Surrogate-model predictions

When an Al atom occupying a Zn site paired with Ti substituting for Zn in wurtzite ZnO is calculated with estimated HSE06 (remark: shallow levels aren't counted), the +3/+2 level relative to the VBM is 1.89 eV.
When the Cd-on-Ga substitution next to Ag on the Ga sublattice in wurtzite GaN (P63mc) is calculated with ML-estimated HSE06 (remark: shallow levels aren't counted), the position of the -2/-3 level above the VBM is 2.27 eV.